Estimates for ideal, clean interfaces

{"formula": "film of tetragonal copper dialuminide (110) on monoclinic Nb6C5 (110)", "xc": "ML-estimated r2SCAN+rVV10", "work of separation W_sep [J/m²]": 2.9}
{"formula": "film of hexagonal hafnium diboride (10-11) on rhombohedral RbLaS2 (10-14)", "xc": "ML-estimated r2SCAN+rVV10", "remark": "this method failed a lab check: work of separation", "work of separation W_sep [J/m²]": 1.3}
{"formula": "film of cubic TmMg (100) on orthorhombic hafnium disilicide (010)", "xc": "ML-estimated r2SCAN+rVV10", "work of separation W_sep [J/m²]": 4}
{"formula": "film of hexagonal molybdenum monocarbide (11-20) on rhombohedral RbHoS2 (10-14)", "xc": "ML-estimated r2SCAN+rVV10", "remark": "this method failed a lab check: work of separation", "work of separation W_sep [J/m²]": 1.2}
{"formula": "cobalt (0001) bonded to yttrium orthoaluminate (001)", "xc": "ML-estimated r2SCAN+rVV10", "remark": "this method failed a lab check: a work of adhesion's change between two substrates", "work of separation W_sep [J/m²]": 1.6}
{"formula": "CuPd (110) bonded to barium fluoride (111)", "xc": "ML-estimated r2SCAN+rVV10", "remark": "this method failed a lab check: a work of adhesion's change between two substrates", "work of separation W_sep [J/m²]": 0.6}
{"formula": "film of tetragonal Nb4O5 (100) on NaCl-type lanthanum bismuthide (100)", "xc": "ML-estimated r2SCAN+rVV10", "work of separation W_sep [J/m²]": 1.8}
{"formula": "Pm-3n V3Ge(100) on R-3m NaTmS2(0001)", "xc": "ML-estimated r2SCAN+rVV10", "remark": "this method failed a lab check: work of separation", "work of separation W_sep [J/m²]": 1.1}
{"formula": "P4/mmm CoPt(101) on Pm-3m MgAu(111)", "xc": "ML-estimated r2SCAN+rVV10", "work of separation W_sep [J/m²]": 2.7}
{"formula": "Fm-3m AcH2(111) on Imm2 Cu2SnTe3(010)", "xc": "ML-estimated r2SCAN+rVV10", "work of separation W_sep [J/m²]": 1.3}
{"formula": "Immm V3B4(110) on P42/ncm AuI(001)", "xc": "ML-estimated r2SCAN+rVV10", "remark": "this method failed a lab check: work of separation", "work of separation W_sep [J/m²]": 0.7}
{"formula": "film of cubic YPt3 (100) on tetragonal titanium trialuminide (112)", "xc": "ML-estimated r2SCAN+rVV10", "work of separation W_sep [J/m²]": 4.6}
{"formula": "film of cubic niobium carbide (100) on hexagonal indium nitride (10-10)", "xc": "ML-estimated r2SCAN+rVV10", "remark": "this method failed a lab check: work of separation", "work of separation W_sep [J/m²]": 1.8}
{"formula": "Fm-3m KCl(100) on Pm-3m Ca3SnO(100)", "xc": "ML-estimated r2SCAN+rVV10", "work of separation W_sep [J/m²]": 0.4}
{"formula": "film of orthorhombic cobalt monoboride (001) on D03 LaMg3 (111)", "xc": "ML-estimated r2SCAN+rVV10", "work of separation W_sep [J/m²]": 3.2}
{"formula": "film of titanium disilicide (010) [Cmcm] on cubic cobalt aluminate (100)", "xc": "ML-estimated r2SCAN+rVV10", "remark": "this method failed a lab check: work of separation", "work of separation W_sep [J/m²]": 2.3}
{"formula": "film of face-centered cubic silver (110) on wolframite-type zinc tungstate (010)", "xc": "ML-estimated r2SCAN+rVV10", "remark": "this method failed a lab check: work of separation", "work of separation W_sep [J/m²]": 0.7}
{"formula": "calcium (001) bonded to B-terminated yttrium diboride (0001)", "xc": "ML-estimated r2SCAN+rVV10", "remark": "this method has passed no lab check, and failed one on pairs that react", "work of separation W_sep [J/m²]": 3.7}
{"formula": "Pm-3m Pd3Sn(111) on Pm-3m VIr3(111)", "xc": "ML-estimated r2SCAN+rVV10", "work of separation W_sep [J/m²]": 4.1}
{"formula": "film of cubic Sr3SnO (100) on t-HfO2 (001)", "xc": "ML-estimated r2SCAN+rVV10", "remark": "this method failed a lab check: work of separation", "work of separation W_sep [J/m²]": 1.9}
{"formula": "film of cubic ruthenium aluminide (110) on tetragonal TaMoN (001)", "xc": "ML-estimated r2SCAN+rVV10", "work of separation W_sep [J/m²]": 2.7}
{"formula": "Fm-3m Au(100) on Fm-3m Cs2ZrCl6(100)", "xc": "ML-estimated r2SCAN+rVV10", "remark": "this method failed a lab check: work of separation", "work of separation W_sep [J/m²]": 0.2}
{"formula": "film of trigonal hafnium disulfide (0001) on hexagonal BaAgP (10-10)", "xc": "ML-estimated r2SCAN+rVV10", "work of separation W_sep [J/m²]": 0.5}
{"formula": "film of tantalum nitride (10-11) [P-6m2] on B1 potassium fluoride (100)", "xc": "ML-estimated r2SCAN+rVV10", "remark": "this method failed a lab check: work of separation", "work of separation W_sep [J/m²]": 0.8}
{"formula": "film of AlB2-type ThNi2 (0001) on hexagonal tungsten disulfide (0001)", "xc": "ML-estimated r2SCAN+rVV10", "remark": "this method failed a lab check: work of separation", "work of separation W_sep [J/m²]": 1.4}
{"formula": "film of orthorhombic BaAg2 (011) on cubic YPd3 (111)", "xc": "ML-estimated r2SCAN+rVV10", "work of separation W_sep [J/m²]": 1.8}
{"formula": "P42/nmc HfO2(100) on P4/mmm K2PdCl4(201)", "xc": "ML-estimated r2SCAN+rVV10", "work of separation W_sep [J/m²]": 0.6}
{"formula": "film of A15 trichromium silicide (110) on tetragonal Nb3B2 (100)", "xc": "ML-estimated r2SCAN+rVV10", "work of separation W_sep [J/m²]": 5.7}
{"formula": "Fdd2 Sr3As4(110) on C2/m GaTe(20-1)", "xc": "ML-estimated r2SCAN+rVV10", "work of separation W_sep [J/m²]": 0.3}
{"formula": "film of tetragonal NbPd3 (101) on orthorhombic dicalcium stannide (100)", "xc": "ML-estimated r2SCAN+rVV10", "remark": "this method failed a lab check: work of separation", "work of separation W_sep [J/m²]": 2.1}
{"formula": "Fd-3m YRh2(100) on Fm-3m CeO2(110)", "xc": "ML-estimated r2SCAN+rVV10", "remark": "this method failed a lab check: work of separation", "work of separation W_sep [J/m²]": 2.4}
{"formula": "film of face-centered cubic platinum (111) on hexagonal Ta4AlC3 (0001)", "xc": "ML-estimated r2SCAN+rVV10", "work of separation W_sep [J/m²]": 5.9}